Machine-learning estimates, not calculations

{"formula": "I4/m Nb5Te4(110)/C2/c Nb2O5(100) junction", "xc": "surrogate r²SCAN+rVV10", "remark": "this method failed a lab check: work of separation", "interfacial work of separation [J/m2]": 0.71}
{"formula": "P6_3/mmc RhTe(10-10)/Cmcm CaAg(001) junction", "xc": "surrogate r²SCAN+rVV10", "interfacial work of separation [J/m2]": 1.68}
{"formula": "R-3m B13C2(0001)/I4/mcm Ta2Ni(110) junction", "xc": "surrogate r²SCAN+rVV10", "interfacial work of separation [J/m2]": 5.19}
{"formula": "SrO(110) (rock salt structure) with an Os(0001) overlayer", "xc": "surrogate r²SCAN+rVV10", "remark": "this method failed a lab check: a work of adhesion's change between two substrates", "interfacial work of separation [J/m2]": 1.28}
{"formula": "R-3m SnSb2Te4(0001)/Cmcm La3TaO7(110) junction", "xc": "surrogate r²SCAN+rVV10", "interfacial work of separation [J/m2]": 0.41}
{"formula": "Fm-3m NiSi2(111)/Cmcm CrB(111) junction", "xc": "surrogate r²SCAN+rVV10", "interfacial work of separation [J/m2]": 2.94}
{"formula": "Fm-3m Ag(110)/F-43m AlAs(100) junction", "xc": "surrogate r²SCAN+rVV10", "remark": "this method failed a lab check: work of separation", "interfacial work of separation [J/m2]": 1.49}
{"formula": "Fm-3m Au(110)/P6_3/mmc MoSe2(0001) junction", "xc": "surrogate r²SCAN+rVV10", "remark": "this method failed a lab check: work of separation", "interfacial work of separation [J/m2]": 0.91}
{"formula": "P2_13 PdGa(100)/Pnna GeAsSe(001) junction", "xc": "surrogate r²SCAN+rVV10", "remark": "this method failed a lab check: work of separation", "interfacial work of separation [J/m2]": 0.77}
{"formula": "I4/mcm CuAl2(110) on Fm-3m PbSe(110)", "xc": "surrogate r²SCAN+rVV10", "remark": "this method failed a lab check: work of separation", "interfacial work of separation [J/m2]": 0.96}
{"formula": "Pm-3m TaIr3(110) on Pm-3m SrHg(110)", "xc": "surrogate r²SCAN+rVV10", "interfacial work of separation [J/m2]": 3.2}
{"formula": "Ga-terminated Ti2GaC(0001) (211 MAX structure) with a Sb(0001) overlayer", "xc": "surrogate r²SCAN+rVV10", "remark": "this method has passed no lab check, and failed one on pairs that react", "interfacial work of separation [J/m2]": 0.77}
{"formula": "P6_3/mmc MnAs(10-10)/P6_3/mmc Ti3Al(10-10) junction", "xc": "surrogate r²SCAN+rVV10", "interfacial work of separation [J/m2]": 3.04}
{"formula": "P-3m1 CaMg2As2(10-11)/I-42d AgAlSe2(110) junction", "xc": "surrogate r²SCAN+rVV10", "interfacial work of separation [J/m2]": 0.59}
{"formula": "Fm-3m HfB12(111)/Fd-3m Ge(111) junction", "xc": "surrogate r²SCAN+rVV10", "remark": "this method failed a lab check: work of separation", "interfacial work of separation [J/m2]": 2.3}
{"formula": "Fm-3m BaF2(111)/P6_3mc ZnS(0001)B junction", "xc": "surrogate r²SCAN+rVV10", "interfacial work of separation [J/m2]": 0.36}
{"formula": "Pm-3m Ca3PN(110)/Fm-3m PbTe(110) junction", "xc": "surrogate r²SCAN+rVV10", "interfacial work of separation [J/m2]": 0.93}
{"formula": "I4/mmm In(001)/P2_1/c TaON(100) junction", "xc": "surrogate r²SCAN+rVV10", "remark": "this method failed a lab check: work of separation", "interfacial work of separation [J/m2]": 0.73}
{"formula": "Pnma NiSi(001)/P-42_1c Pd4Se(100) junction", "xc": "surrogate r²SCAN+rVV10", "interfacial work of separation [J/m2]": 4.17}
{"formula": "V2C(111) (ζ-Fe2N structure) with an Al(001) overlayer", "xc": "surrogate r²SCAN+rVV10", "remark": "this method has passed no lab check, and failed one on pairs that react", "interfacial work of separation [J/m2]": 3.37}
{"formula": "La2SiO5(−101) (X1 oxyorthosilicate structure) with a Cr(110) overlayer", "xc": "surrogate r²SCAN+rVV10", "remark": "this method failed a lab check: a work of adhesion's change between two substrates", "interfacial work of separation [J/m2]": 1.46}
{"formula": "R-3m PdCoO2(01-12)/F-43m CdS(110) junction", "xc": "surrogate r²SCAN+rVV10", "remark": "this method failed a lab check: work of separation", "interfacial work of separation [J/m2]": 1.09}
{"formula": "Fm-3m GdSb(100) on Pm-3m KHgF3(100)", "xc": "surrogate r²SCAN+rVV10", "remark": "this method failed a lab check: work of separation", "interfacial work of separation [J/m2]": 3.47}
{"formula": "P-3m1 Ti2O(0001) on Im-3m Li(110)", "xc": "surrogate r²SCAN+rVV10", "interfacial work of separation [J/m2]": 2.87}